CaNiN₂O₄F₆ [P2₁]
functional: ML-HSE06
predicted band gap: 4.59 eV

CaC₆H₂O₄N₂·2H₂O [P-1]
functional: ML-HSE06
optical dielectric constant: 2.71

ZrOs on a Ge(111) substrate
functional: ML-r²SCAN with HSE06 band edges
remark: this method failed a lab check
electron Schottky barrier: 0.41 eV

Cu₄OF₅ [P2/c]
functional: ML-r²SCAN+U
remark: without LO-TO splitting
highest phonon wavenumber at q = 0 (without LO–TO splitting): 607 cm-1

Mn₃ZnReWN₃ [P4/mmm], (110) facet
functional: an ML model of the study of adsorption in HSE06+D4 (starting from r²SCAN+rVV10's structures)
ΔE_ads of S (HSE06-D4): -2.38 eV

MgO-SiO₂-CaO glass (40 mol% SiO₂ and 19 mol% CaO, balance MgO)
functional: ML-r²SCAN with HSE06's shift
remark: a learned potential made the glass; this method failed a lab check
predicted Tauc gap energy E_T: 5.81 eV

ordered Cd₀.₂₅Zn₀.₇₅Se [P-4m2], pair of Cd_Zn and Zn_Cd antisite defects, charge: 0
functional: ML-r²SCAN+rVV10
defect formation energy E_form of a closely spaced antisite pair: -0.09 eV

Si₀.₇Mg₀.₂Sc₀.₁OxNy glass (N/(N+O) = 0.29)
functional: ML-r2SCAN
remark: a learned potential made the glass
formation energy E_f: -2.39 eV/atom

Li₄Lu₄Ti₈O₇ (lithium lutetium titanium oxide) [P2/m]
functional: ML-r2SCAN
average linear thermal expansivity at T = 300 K: 10.6 ×10⁻⁶ K⁻¹

PbAg2MgV2O8 [P-3], F on O's site
functional: ML-HSE06
remark: further charges may be stable
charge-state transition level (0/+) referenced to the VBM: 2.26 eV

Cu₃AsSe₃O [Cm], (010) facet
functional: ML-r2SCAN
surface energy: 0.29 J/m²

CsPd(SO4)2 [P-1]
functional: ML-r2SCAN
formation enthalpy: -1.37 eV/atom

C₇H₁₂Ag₃N₃O₆S [P-1], chlorine incorporated on the oxygen sublattice (Cl_{O})
functional: ML-r²SCAN with HSE06 band edges
remark: further charges may be stable
charge-state transition level (0/+) referenced to the VBM: 1.36 eV

ZnGa2O4 [Fd-3m], neutral Zn vacancy, Zn-rich
functional: ML-r2SCAN
ΔE_f: 7.34 eV

amorphous Sb22Te78
functional: ML-r²SCAN+D3
remark: a learned potential made the glass
predicted band gap E_g excluding band-tail states: 0.85 eV

Ge₃TeSe₂ [I-42d]
functional: ML-r2SCAN
optical dielectric constant calculated with r2SCAN: 25.1